| Compound | Functional | Result |
|---|---|---|
| Ga₀.₁₈₇₅In₀.₈₁₂₅As/In₀.₈₁₂₅Ga₀.₁₈₇₅As₀.₅P₀.₅ interface, (001) orientation, at the in-plane lattice constant of In₀.₇₅Al₀.₂₅As | ML-HSE06 + SOC | predicted band gap of In₀.₈₁₂₅Ga₀.₁₈₇₅As₀.₅P₀.₅ 0.80 eV |
| Al₀.₉₃₇₅Ga₀.₀₆₂₅As₀.₁₈₇₅P₀.₈₁₂₅/Al₀.₆₂₅In₀.₃₇₅P interface, (001) orientation, at the in-plane lattice constant of GaP | ML-HSE06 + SOC | predicted band gap of In₀.₃₇₅Al₀.₆₂₅P 1.88 eV |
| GaN/Ga₀.₈₁₂₅In₀.₁₈₇₅N interface, (0001) orientation, at the in-plane lattice constant of HgO | ML-HSE06 + SOC | predicted band gap of In₀.₁₈₇₅Ga₀.₈₁₂₅N 1.90 eV |
| Zn₀.₅₆₂₅Mg₀.₄₃₇₅S₀.₈₁₂₅Se₀.₁₈₇₅/Zn₀.₅₆₂₅Mg₀.₄₃₇₅S₀.₆₂₅Te₀.₃₇₅ interface, (001) orientation, at the in-plane lattice constant of ZnSe | ML-HSE06 + SOC | predicted band gap of Zn₀.₅₆₂₅Mg₀.₄₃₇₅S₀.₆₂₅Te₀.₃₇₅ 2.23 eV |
| GaP₀.₈₁₂₅As₀.₁₈₇₅/In₀.₅Al₀.₃₁₂₅Ga₀.₁₈₇₅P interface, (001) orientation, at the in-plane lattice constant of GaAs₀.₁₈₇₅P₀.₈₁₂₅ | ML-HSE06 + SOC | predicted band gap of In₀.₅Al₀.₃₁₂₅Ga₀.₁₈₇₅P 1.88 eV |
| Ge/Ga₀.₁₂₅In₀.₈₇₅P interface, (001) orientation, at the in-plane lattice constant of Ge | ML-HSE06 + SOC | predicted band gap of In₀.₈₇₅Ga₀.₁₂₅P 1.47 eV |
| GaSb/In0.25Al0.25Ga0.5As0.5Sb0.5 on InAs(001) | ML-HSE06 + SOC | predicted band gap of In₀.₂₅Al₀.₂₅Ga₀.₅As₀.₅Sb₀.₅ 0.70 eV |
| AlAs0.75P0.25/AlP on Al0.75Ga0.25P(001) | ML-HSE06 + SOC | predicted band gap of AlP 2.24 eV |
| Si₀.₁₂₅Ge₀.₈₄₃₇₅Sn₀.₀₃₁₂₅/Ga₀.₉₃₇₅Al₀.₀₆₂₅As interface, (001) orientation, at the in-plane lattice constant of GaP | ML-HSE06 + SOC | predicted band gap of Al₀.₀₆₂₅Ga₀.₉₃₇₅As 1.39 eV |
| Al₀.₃₁₂₅Ga₀.₆₈₇₅As₀.₉₃₇₅P₀.₀₆₂₅/GaP interface, (001) orientation, at the in-plane lattice constant of GaP₀.₈₁₂₅Sb₀.₁₈₇₅ | ML-HSE06 + SOC | predicted band gap of GaP 1.85 eV |
| Al₀.₆₈₇₅In₀.₃₁₂₅P/AlP₀.₆₈₇₅As₀.₃₁₂₅ interface, (001) orientation, at the in-plane lattice constant of GaAs₀.₃₇₅P₀.₆₂₅ | ML-HSE06 + SOC | predicted band gap of AlAs₀.₃₁₂₅P₀.₆₈₇₅ 2.08 eV |
| In₀.₄₃₇₅Ga₀.₅₆₂₅As₀.₉₃₇₅Sb₀.₀₆₂₅/Zn₀.₅Hg₀.₅Se interface, (001) orientation, at the in-plane lattice constant of Si₀.₂₅Ge₀.₇₅ | ML-HSE06 + SOC | predicted band gap of Hg₀.₅Zn₀.₅Se 0.86 eV |
| Ge₀.₃₇₅Si₀.₆₂₅/Si₀.₃₄₃₇₅Ge₀.₆₂₅Sn₀.₀₃₁₂₅ interface, (001) orientation, at the in-plane lattice constant of Si | ML-HSE06 + SOC | predicted band gap of Si₀.₃₄₃₇₅Ge₀.₆₂₅Sn₀.₀₃₁₂₅ 0.570 eV |
| In0.5Ga0.5P/In0.25Al0.75As on AlP(001) | ML-HSE06 + SOC | predicted band gap of In₀.₂₅Al₀.₇₅As 1.34 eV |
| Cd₀.₅₆₂₅Zn₀.₄₃₇₅Se/Al₀.₁₈₇₅Ga₀.₈₁₂₅As₀.₆₈₇₅Sb₀.₃₁₂₅ interface, (001) orientation, at the in-plane lattice constant of Zn₀.₆₂₅Cd₀.₃₇₅Se | ML-HSE06 + SOC | predicted band gap of Al₀.₁₈₇₅Ga₀.₈₁₂₅As₀.₆₈₇₅Sb₀.₃₁₂₅ 1.03 eV |
| Al0.3125Ga0.6875N/Mg0.3125Zn0.6875O on ZnO(0001) | ML-HSE06 + SOC | predicted band gap of Mg₀.₃₁₂₅Zn₀.₆₈₇₅O 3.33 eV |
| Ga₀.₆₂₅In₀.₃₇₅As/Al₀.₇₅In₀.₂₅As interface, (001) orientation, at the in-plane lattice constant of InP | ML-HSE06 + SOC | predicted band gap of In₀.₂₅Al₀.₇₅As 1.76 eV |
| GaAs/In₀.₀₆₂₅Ga₀.₉₃₇₅As₀.₆₈₇₅Sb₀.₃₁₂₅ interface, (001) orientation, at the in-plane lattice constant of In₀.₇₅Al₀.₂₅As | ML-HSE06 + SOC | predicted band gap of In₀.₀₆₂₅Ga₀.₉₃₇₅As₀.₆₈₇₅Sb₀.₃₁₂₅ 0.414 eV |
| Ga₀.₆₈₇₅In₀.₃₁₂₅As/AlSb interface, (001) orientation, at the in-plane lattice constant of In₀.₆₂₅Ga₀.₃₇₅P | ML-HSE06 + SOC | predicted band gap of AlSb 0.80 eV |
| InAs0.625P0.375/CdS0.5625Se0.4375 on InP(001) | ML-HSE06 + SOC | predicted band gap of CdS₀.₅₆₂₅Se₀.₄₃₇₅ 1.70 eV |
| Zn₀.₄₃₇₅Cd₀.₅₆₂₅Se₀.₆₂₅Te₀.₃₇₅/Mg₀.₉₃₇₅Cd₀.₀₆₂₅Te interface, (001) orientation, at the in-plane lattice constant of Zn₀.₁₂₅Cd₀.₈₇₅Te | ML-HSE06 + SOC | predicted band gap of Cd₀.₀₆₂₅Mg₀.₉₃₇₅Te 2.84 eV |
| AlSb₀.₃₇₅P₀.₆₂₅/GaP₀.₈₁₂₅As₀.₁₈₇₅ interface, (001) orientation, at the in-plane lattice constant of InP | ML-HSE06 + SOC | predicted band gap of GaAs₀.₁₈₇₅P₀.₈₁₂₅ 0.81 eV |
| Zn₀.₈₇₅Cd₀.₁₂₅S₀.₃₇₅Se₀.₆₂₅/Ge interface, (110) orientation, at the in-plane lattice constant of GaAs | ML-HSE06 + SOC | predicted band gap of Ge 0.70 eV |
| In0.375Al0.625As0.625P0.375/Si0.53125Ge0.46875 on Ge(001) | ML-HSE06 + SOC | predicted band gap of Si₀.₅₃₁₂₅Ge₀.₄₆₈₇₅ 0.73 eV |